PtGe2 on ZnO(10-10); ML-r2SCAN; interface energy: 1.05 J/m²